MgIrAs (I4/mcm, No. 140) by ML-r2SCAN -> spin polarization of the current 10 %
ScRuSn (I4/mmm, No. 139) by ML-r2SCAN -> spin polarization of the current 22 %
Ca₉Be₃Ni₇ (P1̄, No. 2) by ML-r2SCAN -> spin polarization of the current 3 %
V3Se2 (P-421m) by ML-r2SCAN -> spin polarization of the current 0 %
NaAlNpS₃ (Cmcm, No. 63) by ML-r2SCAN -> spin polarization of the current 93 %
CoNi₃Rh₃ (P6₃/m, No. 176) by ML-r2SCAN -> spin polarization of the current 34 %
Y₆PtRu₂ (Immm, No. 71) by ML-r2SCAN -> spin polarization of the current 0 %
Ti3Ir (I4/mmm) by ML-r2SCAN -> spin polarization of the current 6 %
U₂Pd₂Sn (P4/mbm, No. 127) by ML-r2SCAN -> spin polarization of the current -42 %
Ru2Fe3Pt4 (C2/m) by ML-r2SCAN -> spin polarization of the current 17 %
Hf₂VNi (P4/mmm, No. 123) by ML-r2SCAN -> spin polarization of the current -7 %
Mn₆Al₁₄ZnAu₂ (P6₃/mmc, No. 194) by ML-r2SCAN -> spin polarization of the current 26 %
Ca₅Ni₂In (Amm2, No. 38) by ML-r2SCAN -> spin polarization of the current 2 %
LaCo₂ (P6̄2m, No. 189) by ML-r2SCAN -> spin polarization of the current 32 %
SrCoMnP (P4/nmm) by ML-r²SCAN+rVV10 -> spin polarization of the current 17 %
Sc₆Cu₂Al (Immm, No. 71) by ML-r2SCAN -> spin polarization of the current -3 %
Ti₂Co₆C (Fm3̄m, No. 225) by ML-r2SCAN -> spin polarization of the current -61 %
Ba2CuPt4Sb3 (P-4m2) by ML-r2SCAN -> spin polarization of the current 15 %
CrFe₃₁Sb₄P₅ (P1, No. 1) by ML-r2SCAN -> spin polarization of the current 61 %
Co₄Si₅Ni₄Rh₃ (P4/mmm, No. 123) by ML-r2SCAN -> spin polarization of the current 35 %
La3Zr2Zn3Cu (P4/mbm) by ML-r2SCAN -> spin polarization of the current -1 %
ErNb15Al12Ga6Cu3 (P4/mmm) by ML-r2SCAN (remark: 4f moments left out) -> spin polarization of the current 0 %
Cr5In5Pd28Au42 (P-3m1) by ML-r2SCAN -> spin polarization of the current 4 %
Tl₄In₂MoPd₂ (I4/mmm, No. 139) by ML-r2SCAN -> spin polarization of the current 5 %
Nb₃Co₅ (Cmmm, No. 65) by ML-r2SCAN -> spin polarization of the current 22 %
CoCrC₂ (R3m, No. 160) by ML-r2SCAN -> spin polarization of the current -2 %
MgCo₄As₂ (P4₂/mnm, No. 136) by ML-r2SCAN -> spin polarization of the current 54 %
MgFe2Co (P4/mmm) by ML-r2SCAN -> spin polarization of the current 71 %
Mn₁₂Al₆SiNi₂₄Ge₃C₂ (Pm, No. 6) by ML-r2SCAN -> spin polarization of the current 56 %
Co₃NiP₂ (Pmc2₁, No. 26) by ML-r2SCAN -> spin polarization of the current 38 %
MoCrAs₄ (Cm, No. 8) by ML-r2SCAN -> spin polarization of the current -9 %
Ca₄Cu₂N (Pm, No. 6) by ML-r2SCAN -> spin polarization of the current -6 %